Surrogate-model predictions

* GaSb, Sn_{i} migration, q = 0: estimated DFT-r2SCAN migration barrier 0.82 eV
* InP, Ni_{i} migration, q = +2: estimated DFT-r2SCAN migration barrier 0.89 eV
* SiO2 (P3221, trigonal), N_{i} migration, α-quartz, q = +1: ML-DFT-r2SCAN migration barrier 1.36 eV
* GaP, Co_{i} migration, q = 0: estimated DFT-r2SCAN migration barrier 0.39 eV
* ZnTe, yttrium–vacancy pair moving on the zinc sublattice, q = -1: ML-estimated DFT-r2SCAN migration barrier 1.49 eV
* SiC (F-43m, cubic), iron–vacancy pair moving on the silicon sublattice, 3C, q = +3: surrogate DFT-r2SCAN migration barrier 5.72 eV
* BeO (P63mc, hexagonal), Hf_{i} migration, wurtzite, q = +4: ML-estimated DFT-HSE06 migration barrier 2.68 eV
* Y3Al5O12 (Ia-3d), As migration by the interstitial mechanism, garnet, charge +1: estimated DFT-r2SCAN migration barrier 0.93 eV
* GeO2 (P3121), C migration by the interstitial mechanism, α-quartz, charge 0: surrogate DFT-r2SCAN migration barrier 2.17 eV
* Cu2O (Pn-3m, cubic), Ta_{i} migration, cuprite, q = +3: estimated DFT-r2SCAN migration barrier 1.16 eV
* HfO2 (P21/c), Fe migration by the vacancy mechanism, monoclinic, on Hf's site, paired with a vacancy of Hf, charge -4: estimated DFT-r2SCAN migration barrier 2.53 eV
* WS2 (P63/mmc, hexagonal), Ta_{i} migration, bulk 2H, q = +3: ML-estimated DFT-HSE06 migration barrier 1.47 eV
* CaF2 (Fm-3m), Mo migration by the interstitial mechanism, fluorite-type, charge +3: ML-DFT-r2SCAN migration barrier 2.2 eV
* ZrO2 (P42/nmc, tetragonal), S_{i} migration, tetragonal, q = +2: surrogate DFT-r2SCAN migration barrier 1.36 eV
* LaAlO3 (R-3c, rhombohedral), Pt_{i} migration, rhombohedral, q = +2: ML-predicted DFT-HSE06 migration barrier 1.99 eV
* Si2N2O (Cmc21, orthorhombic), arsenic–vacancy pair moving on the nitrogen sublattice, orthorhombic, q = -1: ML-predicted DFT-r2SCAN migration barrier 4.4 eV